Machine-learning estimates for materials that may not exist

## YOF(0001)–Zn(0001) interface
ML-r2SCAN+rVV10 with HSE06 band edges results
n-SBH: 2.88 eV

## Ni(001) on YPO4(100) (zircon structure)
ML-r2SCAN+rVV10 with HSE06 band edges results
n-SBH: 3.66 eV

## MgO(001)–Cr(110) interface
ML-r2SCAN+rVV10 with HSE06 band edges results
n-SBH: 2.91 eV

## LiYF4(112)–Ga(010) interface
ML-r2SCAN+rVV10 with HSE06 band edges results
n-SBH: 4.12 eV

## YAlO3(001)–Zr(0001) interface
ML-r2SCAN+rVV10 with HSE06 band edges results
n-SBH: 2.61 eV

## Au(001) on SrMoO4(112) (scheelite structure)
ML-r2SCAN+rVV10 with HSE06 band edges results
n-SBH: 1.73 eV

## Cr(110) on LiCl(110) (rock salt structure)
ML-r2SCAN+rVV10 with HSE06 band edges results
n-SBH: 2.83 eV

## Tl(0001) on HfO2(001) (baddeleyite structure)
ML-r2SCAN+rVV10 with HSE06 band edges results
n-SBH: 1.36 eV

## B2O3(01−11)–Pt3Sn(111) interface
ML-r2SCAN+rVV10 with HSE06 band edges results
n-SBH: 3.78 eV

## Sb2O3(100)–Rh(001) interface
ML-r2SCAN+rVV10 with HSE06 band edges results
n-SBH: 1.60 eV

## Ca-terminated CaZrO3(010)–Au(001) interface
ML-r2SCAN+rVV10 with HSE06 band edges results
n-SBH: 2.83 eV

## TiO2-terminated SrTiO3(001)–Os(0001) interface
ML-r2SCAN+rVV10 with HSE06 band edges results
n-SBH: 0.44 eV

## TiN(001) on YOF(0001) (rhombohedral oxyfluoride structure)
ML-r2SCAN+rVV10 with HSE06 band edges results
n-SBH: 1.46 eV

## Zn(0001) on La-ended La2SiO5(010) (X1 oxyorthosilicate structure)
ML-r2SCAN+rVV10 with HSE06 band edges results
n-SBH: 2.29 eV

## BaO-terminated BaTiO3(001)–CuAu(101) interface
ML-r2SCAN+rVV10 with HSE06 band edges results
n-SBH: 2.41 eV

## corundum-type Ga2O3(01−12)–Sn(100) interface
ML-r2SCAN+rVV10 with HSE06 band edges results
n-SBH: 0.93 eV